| Compound | Case | Functional | Remark | ε(−1/0) − Ev [eV] |
|---|---|---|---|---|
| trirutile ZnTa2O6 | W replacing Ta | ML-DD-RSH-CAM | further charges may be stable | 4.30 |